Estimates for ideal, clean interfaces

{"compound": "ZrRu (110) (Pm-3m) deposited on TaIr3 (110) (Pm-3m)", "method": "estimated r2SCAN+rVV10", "work of separation [J/m²]": 5.03}
{"compound": "calcium carbonate (10-11) (R-3c) deposited on HZO (10-2) (P21) [ferroelectric hafnia (210)]", "method": "estimated r2SCAN+rVV10", "work of separation [J/m²]": 1.54}
{"compound": "Fm-3m Co(100) on C2/m Y2Si2O7(010)", "method": "estimated r2SCAN+rVV10", "remark": "this method failed a lab check: work of separation", "work of separation [J/m²]": 0.65}
{"compound": "Cmcm ZrGe2(001) on Pm-3m MgPd(110)", "method": "estimated r2SCAN+rVV10", "work of separation [J/m²]": 2.13}
{"compound": "Fm-3m CsF(110) on P63/mmc MgMoN2(10-10)", "method": "estimated r2SCAN+rVV10", "work of separation [J/m²]": 0.59}
{"compound": "CoPt (001) (P4/mmm) deposited on titanium digermanide (010) (Fddd)", "method": "estimated r2SCAN+rVV10", "work of separation [J/m²]": 3.83}
{"compound": "nickel monoaluminide (110) bonded to orthorhombic perovskite-type lanthanum gallate (100)", "method": "estimated r2SCAN+rVV10", "remark": "this method failed a lab check: a work of adhesion's change between two substrates", "work of separation [J/m²]": 1.54}
{"compound": "Hf3Al3C5 (0001) (P63/mmc) deposited on molybdenum dioxide (101) (P42/mnm)", "method": "estimated r2SCAN+rVV10", "work of separation [J/m²]": 3.42}
{"compound": "PtAl (100) (P213) deposited on pentatungsten trisilicide (100) (I4/mcm)", "method": "estimated r2SCAN+rVV10", "work of separation [J/m²]": 3.1}
{"compound": "Al3Sc (111) bonded to wurtzite-type beryllium oxide (10−10)", "method": "estimated r2SCAN+rVV10", "remark": "this method failed a lab check: a work of adhesion's change between two substrates", "work of separation [J/m²]": 0.63}
{"compound": "gold (100) (Fm-3m) deposited on PtIn2 (110) (Fm-3m)", "method": "estimated r2SCAN+rVV10", "work of separation [J/m²]": 2.29}
{"compound": "Fd-3m LuIr2(110) on I-42m Cu2ZnGeS4(110)", "method": "estimated r2SCAN+rVV10", "remark": "this method failed a lab check: work of separation", "work of separation [J/m²]": 2.44}
{"compound": "titanium hydride (112) (I4/mmm) deposited on AlGaN2 (100) (Pmc21) [wurtzite (11-20)]", "method": "estimated r2SCAN+rVV10", "remark": "this method failed a lab check: work of separation", "work of separation [J/m²]": 2.03}
{"compound": "titanium nitride (001) bonded to gallium oxide (0001) (corundum type)", "method": "estimated r2SCAN+rVV10", "remark": "this method failed a lab check: a work of adhesion's change between two substrates", "work of separation [J/m²]": 1.09}
{"compound": "tantalum hemicarbide (01-11) (P-3m1) deposited on molybdenum diselenide (0001) (P63/mmc)", "method": "estimated r2SCAN+rVV10", "remark": "this method failed a lab check: work of separation", "work of separation [J/m²]": 1.12}
{"compound": "Ru2Si (100) (Pnma) deposited on antimony triiodide (01-12) (R-3)", "method": "estimated r2SCAN+rVV10", "remark": "this method failed a lab check: work of separation", "work of separation [J/m²]": 2.53}
{"compound": "barium fluoride (110) (Fm-3m) deposited on lithium bromide (110) (Fm-3m)", "method": "estimated r2SCAN+rVV10", "work of separation [J/m²]": 0.63}
{"compound": "LaZn (100) (Pm-3m) deposited on V3B4 (001) (Immm)", "method": "estimated r2SCAN+rVV10", "work of separation [J/m²]": 3.49}
{"compound": "Nb4N5 (001) (I4/m) deposited on hafnium dihydride (112) (I4/mmm)", "method": "estimated r2SCAN+rVV10", "work of separation [J/m²]": 2.84}
{"compound": "R-3m PtCoO2(0001) on Pmn21 Ag3PS4(010)", "method": "estimated r2SCAN+rVV10", "remark": "this method failed a lab check: work of separation", "work of separation [J/m²]": 2.64}
{"compound": "boron suboxide (10-11) (R-3m) deposited on barium aluminate (0001) (P6322)", "method": "estimated r2SCAN+rVV10", "work of separation [J/m²]": 3.19}
{"compound": "Pm-3m YbIn(111) on P6/mmm ThIr5(0001)", "method": "estimated r2SCAN+rVV10", "work of separation [J/m²]": 4.29}
{"compound": "CoGa (111) (Pm-3m) deposited on nickel monosilicide (001) (Pnma)", "method": "estimated r2SCAN+rVV10", "work of separation [J/m²]": 4.01}
{"compound": "HfMo2 (111) (Fd-3m) deposited on magnesium (10-10) (P63/mmc)", "method": "estimated r2SCAN+rVV10", "work of separation [J/m²]": 3.43}
{"compound": "ZnO2H2 (001) (P212121) deposited on scandium borate (10-14) (R-3c)", "method": "estimated r2SCAN+rVV10", "work of separation [J/m²]": 1.41}
{"compound": "ruthenium diboride (100) (Pmmn) deposited on ZrRh3 (111) (Pm-3m)", "method": "estimated r2SCAN+rVV10", "work of separation [J/m²]": 4.43}
{"compound": "Cmcm YSi(001) on F-43m CuCl(110)", "method": "estimated r2SCAN+rVV10", "remark": "this method failed a lab check: work of separation", "work of separation [J/m²]": 2.09}
{"compound": "YCu5 (10-10) (P6/mmm) deposited on Ta2AlC (0001) (P63/mmc)", "method": "estimated r2SCAN+rVV10", "work of separation [J/m²]": 3.86}
{"compound": "yttrium diboride (10-11) (P6/mmm) deposited on NbIr (101) (P4/mmm)", "method": "estimated r2SCAN+rVV10", "work of separation [J/m²]": 3.47}
{"compound": "zinc sulfide (10-10) (P63mc) deposited on potassium magnesium fluoride (100) (Pm-3m)", "method": "estimated r2SCAN+rVV10", "work of separation [J/m²]": 0.46}
{"compound": "SrCaGe (100) (Pnma) deposited on lithium hexafluorozirconate (10-10) (P-31m)", "method": "estimated r2SCAN+rVV10", "work of separation [J/m²]": 0.53}
{"compound": "NaHoS2 (0001) (R-3m) deposited on aluminum arsenide (111)A (F-43m)", "method": "estimated r2SCAN+rVV10", "work of separation [J/m²]": 0.83}